Estimates for ideal, clean interfaces

{"formula": "I4/mmm WSi2(110) on Fm-3m CeO2(111)", "xc": "ML-estimated r²SCAN+rVV10", "remark": "this method failed a lab check: work of separation", "ideal work of separation (W_sep) [J/m2]": 1.73}
{"formula": "Fm-3m Ca(111) on Pm-3m Ni3Si(100)", "xc": "ML-estimated r²SCAN+rVV10", "ideal work of separation (W_sep) [J/m2]": 2.81}
{"formula": "L12 VRh3 (100) covered by rhombohedral LaCuO3 (01-12)", "xc": "ML-estimated r²SCAN+rVV10", "ideal work of separation (W_sep) [J/m2]": 5.27}
{"formula": "Pm-3m FeNi3(100) on Fm-3m Cs2PtCl6(100)", "xc": "ML-estimated r²SCAN+rVV10", "remark": "this method failed a lab check: work of separation", "ideal work of separation (W_sep) [J/m2]": 0.43}
{"formula": "tetragonal SrS2 (112) covered by tetragonal GeO2 (100)", "xc": "ML-estimated r²SCAN+rVV10", "ideal work of separation (W_sep) [J/m2]": 0.82}
{"formula": "orthorhombic AlInN2 (110) [wurtzite (10-10)] covered by hexagonal Ti (10-11)", "xc": "ML-estimated r²SCAN+rVV10", "remark": "this method failed a lab check: work of separation", "ideal work of separation (W_sep) [J/m2]": 3.43}
{"formula": "F-43m GaP(110) on Fm-3m Mg2Sn(110)", "xc": "ML-estimated r²SCAN+rVV10", "ideal work of separation (W_sep) [J/m2]": 0.84}
{"formula": "cubic BN (110) covered by cubic YH2 (110)", "xc": "ML-estimated r²SCAN+rVV10", "remark": "this method failed a lab check: work of separation", "ideal work of separation (W_sep) [J/m2]": 1.92}
{"formula": "Ce(111) on Sr-ended SrMoO3(001) (cubic perovskite structure)", "xc": "ML-estimated r²SCAN+rVV10", "remark": "this method has passed no lab check, and failed one on pairs that react", "separation work [J/m2]": 1.78}
{"formula": "bcc K (111) covered by NaTl-type LiGa (111)", "xc": "ML-estimated r²SCAN+rVV10", "ideal work of separation (W_sep) [J/m2]": 0.53}
{"formula": "monoclinic HfO2 (11-1) covered by cubic MgAg (100)", "xc": "ML-estimated r²SCAN+rVV10", "remark": "this method failed a lab check: work of separation", "ideal work of separation (W_sep) [J/m2]": 1.25}
{"formula": "trigonal CaSb2O6 (10-11) covered by cementite-type Cr3C (001)", "xc": "ML-estimated r²SCAN+rVV10", "remark": "this method failed a lab check: work of separation", "ideal work of separation (W_sep) [J/m2]": 3.36}
{"formula": "rhombohedral CuRhO2 (01-12) covered by triclinic Nb2Se9 (001)", "xc": "ML-estimated r²SCAN+rVV10", "ideal work of separation (W_sep) [J/m2]": 1.57}
{"formula": "orthorhombic BaTiO3 (100) covered by orthorhombic Pd7Se4 (010)", "xc": "ML-estimated r²SCAN+rVV10", "remark": "this method failed a lab check: work of separation", "ideal work of separation (W_sep) [J/m2]": 1.1}
{"formula": "hexagonal PdTe (10-10) covered by tetragonal NbTe4 (100)", "xc": "ML-estimated r²SCAN+rVV10", "ideal work of separation (W_sep) [J/m2]": 0.41}
{"formula": "CuAu (101)/M′-fergusonite-structured YTaO4 (010) stack", "xc": "ML-estimated r²SCAN+rVV10", "remark": "this method failed a lab check: a work of adhesion's change between two substrates", "separation work [J/m2]": 0.69}